All values below are estimates from a machine-learned model of what the named method would give, not calculations or measurements. Some random noise has been added.

ML-HSE06 | silicon containing W at an interstitial site attached to the Ge4V complex | sequential binding energy (energy with which the preformed neutral cluster holds one further neutral interstitial) | about 2.5 eV
Next is N substituting for Si and F occupying one Ge site side by side in SiGe, ordered as zinc blende (the real alloy is random) (remark: all defects neutral), where ML-HSE06 puts the defect-pair binding energy at 1.6 eV.
[ML-r2SCAN] The segregation energy (final minus initial energy as the dopant leaves the semiconductor interior for the best interface site) for a single Ti interstitial at the interface between YB2 and Si(111) (remark: an idealized interface) is about -0.78 eV.
As for a defect pair in quartz-type GeO2 with one Sc atom in place of a host Ge atom next to Br occupying one O site, the neutral-state binding energy with ML-HSE06 comes out at 4.8 eV.
Next is Au(111)/fluorite-type CeO2(110) with a sheet density of 4.8e14 Cr atoms per cm² between film and substrate (remark: this method failed a lab check: a work of adhesion's change between two substrates), where ML-r2SCAN+rVV10 puts the relaxed adhesion energy (work per area to split the interface, minimized over which surface keeps the impurity) at about 2.4 J/m2.
With ML-r2SCAN, the segregation energy per atom (most stable interface position minus a position inside the semiconductor) for an interstitial W atom sitting between the Re film and the Si(111) surface (remark: an idealized interface) is -2.8 eV.
According to ML-r2SCAN, the bulk-to-interface transfer energy (dopant energy at the best interface site minus that in the semiconductor) for a single Pd interstitial at the amorphous TaYO4/Si(001) interface (remark: an idealized interface; a learned potential made the glass) equals -1.1 eV.
The value we adopt for the ML-HSE06 defect-defect binding energy of the 1NN complex of S on the O sublattice with a single F atom replacing O in monoclinic HfO2 (remark: all defects neutral) is 0.4 eV.
With exchange and correlation described by ML-r2SCAN+rVV10, the relaxed interfacial work of separation for Au(111) bonded to Si-ended X1 oxyorthosilicate-type La2SiO5(010) with Cl at 10.5 atoms per nm² in between (remark: this method failed a lab check: a work of adhesion's change between two substrates) is 0.8 J/m².
System: ZrN(001) (rock salt structure) coated with Ag(111), with 6.7 atoms of C per square nanometre at the boundary (remark: this method has passed no lab check, and failed one on pairs that react); functional: ML-r2SCAN+rVV10; separation energy per unit area (after relaxation, impurity kept on the side that minimizes the energy): 1.6 J/m².
For the relaxed work of separation (cost per unit area of detaching the film, with the impurity on the more favourable face) of Pd(111) in contact with β-silicon nitride-type Si3N4(10-10) across an interface containing B at an areal density of 9.1 nm^-2 (remark: not checked against measurements), ML-r2SCAN yields 2.5 J/m2.
According to ML-r2SCAN+rVV10, the work of separation (relaxed separated slabs minus the joined interface, per unit area, with the impurity on its preferred side) for rutile-type TiO2(100) covered first with 9.9e14 S atoms per square centimetre and then with TiN(001) (remark: this method failed a lab check: a work of adhesion's change between two substrates) equals about 0.49 J/m².
Question: For Ag(111) bonded to Zr-ended aluminium diboride-type ZrB2(0001) with an amount of H equivalent to 3/4 ML in between (remark: this method has passed no lab check, and failed one on pairs that react), what is the work of separation (relaxed separated slabs minus the joined interface, per unit area, with the impurity on its preferred side) in ML-r2SCAN+rVV10? Answer: about 1.6 J/m2.
This section concerns TiN(001) on rutile-type OsO2(110) with S at an areal density of 7.5 nm^-2 between them (remark: not checked against measurements), whose interfacial work of separation (both surfaces relaxed, impurity retained by the one that binds it more strongly) in ML-r2SCAN is 1.24 J/m².
